Surrogate-model predictions

| Compound | Theory | Remark | Result |
|---|---|---|---|
| film of Pu2C3-type Y2C3(110) on PbFCl-type LaSF(001) | ML-estimated r2SCAN+rVV10 | this method failed a lab check: work of separation | ideal work of separation (W_sep) 1.43 J m-2 |
| film of tetragonal TaP(001) on MgCu2-type ScNi2(100) | ML-estimated r2SCAN+rVV10 | - | ideal work of separation (W_sep) 4.87 J m-2 |
| Fm-3m Co2MnSn(100) on P-6m2 TaN(10-10) | ML-estimated r2SCAN+rVV10 | - | ideal work of separation (W_sep) 3.7 J m-2 |
| Pm-3m NdCd(100) on Fm-3m TiN(100) | ML-estimated r2SCAN+rVV10 | - | ideal work of separation (W_sep) 1.6 J m-2 |
| Immm CsO(010) on P4/nmm Ba2OTe(001) | ML-estimated r2SCAN+rVV10 | - | ideal work of separation (W_sep) 0.36 J m-2 |
| film of trigonal ZrS2(0001) on rhombohedral SrNiF6(10-10) | ML-estimated r2SCAN+rVV10 | - | ideal work of separation (W_sep) 0.24 J m-2 |
| P63/mmc Ti3Al(10-10) on Pnma PtSi(100) | ML-estimated r2SCAN+rVV10 | - | ideal work of separation (W_sep) 3.97 J m-2 |
| film of tetragonal Mo3B2(201) on cubic SrZrO3(100) | ML-estimated r2SCAN+rVV10 | this method failed a lab check: work of separation | ideal work of separation (W_sep) 1.58 J m-2 |
| film of cubic HfRu(110) on tetragonal Mo2N(101) | ML-estimated r2SCAN+rVV10 | - | ideal work of separation (W_sep) 4.75 J m-2 |
| film of cubic HfW2(100) on trigonal CaSb2O6(10-12) | ML-estimated r2SCAN+rVV10 | this method failed a lab check: work of separation | ideal work of separation (W_sep) 4.16 J m-2 |
| film of trigonal CaO2H2(0001) on rhombohedral Ba2PCl(0001) | ML-estimated r2SCAN+rVV10 | - | ideal work of separation (W_sep) 0.17 J m-2 |
| P6/mmm YSi2(10-10) on R-3m RbHoS2(0001) | ML-estimated r2SCAN+rVV10 | this method failed a lab check: work of separation | ideal work of separation (W_sep) 0.26 J m-2 |
| film of body-centered cubic Mo(100) on orthorhombic Te2SO7(010) | ML-estimated r2SCAN+rVV10 | this method failed a lab check: work of separation | ideal work of separation (W_sep) 1.1 J m-2 |
| I4/mmm Hf3Te2(001) on P63/mmc Tl(10-10) | ML-estimated r2SCAN+rVV10 | - | ideal work of separation (W_sep) 0.51 J m-2 |
| film of cubic ZrRu(111) on monoclinic Ni3Sn4(100) | ML-estimated r2SCAN+rVV10 | - | ideal work of separation (W_sep) 3.81 J m-2 |
| film of body-centered cubic W(100) on rhombohedral Ti8C5(0001) | ML-estimated r2SCAN+rVV10 | - | ideal work of separation (W_sep) 5.51 J m-2 |
| film of hexagonal Ta3AlC2(0001) on rhombohedral Y2C(10-14) | ML-estimated r2SCAN+rVV10 | - | ideal work of separation (W_sep) 3.07 J m-2 |
| film of tetragonal MnO2(100) on high-temperature BaSiO3(001) | ML-estimated r2SCAN+rVV10 | - | ideal work of separation (W_sep) 0.94 J m-2 |
| C2/m NbSb2(001) on P-62m Pt2Ge(10-11) | ML-estimated r2SCAN+rVV10 | - | ideal work of separation (W_sep) 3.06 J m-2 |
| film of hexagonal YGa2(10-11) on FeB-type TiB(101) | ML-estimated r2SCAN+rVV10 | - | ideal work of separation (W_sep) 3.05 J m-2 |
| R-3m RbSmO2(10-14) on C2/c YNbO4(010) | ML-estimated r2SCAN+rVV10 | - | ideal work of separation (W_sep) 0.95 J m-2 |
| Ce(111) on MoB(112) (α-MoB structure) | ML-estimated r2SCAN+rVV10 | this method has passed no lab check, and failed one on pairs that react | separation work 3.38 J m-2 |
| film of rutile-type RuO2(100) on GdFeO3-type SrRuO3(100) | ML-estimated r2SCAN+rVV10 | - | ideal work of separation (W_sep) 2.43 J m-2 |
| P63/mmc YSF(10-10) on P4/nmm LaSF(001) | ML-estimated r2SCAN+rVV10 | - | ideal work of separation (W_sep) 0.48 J m-2 |